ML-r²SCAN shifted to the HSE06 gap predicts that Sr2(OAg)2BrCl (P3m1) has a 589 nm absorption coefficient due to k-conserving transitions of 0.0 per μm. ML-r²SCAN+U+rVV10 shifted to the HSE06 gap predicts that C3H7MoNiO7 (P212121, No. 19) has a birefringence (λ = 589 nm) of 0.033. ML-r²SCAN+rVV10 predicts that Y3AsBi2 (P-3m1) has a reflectance dip wavelength of 553 nm. ML-DFT (r2SCAN) gives RuSb2O7F (Cmmm, No. 65) a pressure coefficient of the band gap dE_g/dP of 11 meV/GPa.